Rough figures, taken from calculations and perturbed at random.

The approximate r2SCAN meta-GGA result for the minimum energy found with respect to the nearest pair for charge 0 and defect–defect distance 4.37 Å of the Ti_Al–Be_Al complex in aluminum nitride (AlN) is 0.20 eV.
The short answer is that the approximate HSE06 hybrid DFT Eb (positive if bound) for Fermi level at the host's own trapped hole's level for the Y_La–Y_La complex in hexagonal lanthana is about -0.3 eV.
Next is SnS on ZrSeS (remark: this method failed a lab check: barrier for holes), where approximate r2SCAN+rVV10 with HSE06 band edges puts the valence band lineup (ZrSeS measured from SnS) at about -0.8 eV.
We report the approximate HSE06 + spin-orbit coupling conduction band lineup (GaAs0.75P0.1875Sb0.0625 measured from GaAs) for the junction between GaAs and GaAs0.75P0.1875Sb0.0625 on a (001) GaAs substrate as 0.2 eV.
The value we adopt for the approximate r2SCAN+rVV10 with HSE06 band edges valence band lineup (PdSe2 measured from InSe) of InSe on PdSe2 (remark: this method failed a lab check: barrier for holes) is about 0.47 eV.
Question: For S in place of P at the interface of In0.5Al0.5P on In0.5Ga0.5P(001) (1.55×10¹⁴ per cm²), what is the interfacial segregation energy relative to bulk In0.5Ga0.5P in approximate HSE06 hybrid DFT? Answer: about 0.0 eV.
Modelling the NiAl(110)/monolayer MoTe2 junction (remark: this method failed a lab check: a barrier's change between two contacts, against spectra) with approximate r2SCAN+rVV10 with HSE06 band edges, one finds that the φBn is about 0.89 eV.
The value we adopt for the approximate r2SCAN meta-GGA interfacial segregation energy relative to bulk Si0.5Ge0.5 of Si0.5Ge0.5 on (001) Si with Se substitution for either Ge or Si at the interface (1.69×10¹⁴ per cm²) (remark: the alloy is an ordered stand-in) is about 0.0 eV.
